Machine-learning estimates, not calculations

* polar orthorhombic HfO2, nearest-neighbor pair of a Li interstitial and a C_Hf substitution: ML-HSE06 pair binding energy for a Fermi level at the host's own trapped hole's level 0.78 eV
* 4H-SiC, Be on C's site next to P on C's site: ML-estimated HSE06 pair binding energy for a Fermi level at the valence band's top 0.12 eV
* α-Al2O3, Li on Al's site next to a vacancy of O: ML-HSE06 binding energy (positive if they attract) (Fermi level at the valence band's top) 0.24 eV
* monoclinic ZrO2 (P21/c), vacancy of O next to interstitial vanadium (V, which isn't a vacancy): ML-HSE06 E<sub>bind</sub> (positive if bound) for neutral defects 1.21 eV
* wurtzite GaN (P63mc), complex of a Cl atom occupying a N site and a Na_i interstitial: ML-HSE06 E_B (neutral) 0.16 eV
* diamond cubic Si, N at an interstitial site as a nearest neighbour of B substituting for Si: ML-estimated HSE06 association energy for B_Si(-1) + N_i(+1) → B_Si–N_i(0) 1.24 eV
* β-Si3N4, nearest-neighbor pair of Zr substituting for Si and Zn replacing a Si atom: ML-predicted HSE06 defect-pair binding energy for Zn_Si(-2) + Zr_Si(-1) → Zn_Si–Zr_Si(-3) -0.94 eV
* beta-Ga2O3 (C2/m), H interstitial with P on the O sublattice as its nearest neighbour: ML-estimated HSE06 neutral binding energy 2.56 eV
* zinc-blende GaAs, La at a site normally held by Ga directly beside a single Te atom replacing As: surrogate HSE06 energy lowering upon pairing, La_Ga(0) + Te_As(+1) → La_Ga–Te_As(+1) 0.05 eV
* wurtzite ZnO, Cd_Zn substitution paired with a vacancy on the Zn site: ML-HSE06 complex binding energy with E_F at the conduction band's bottom 0.1 eV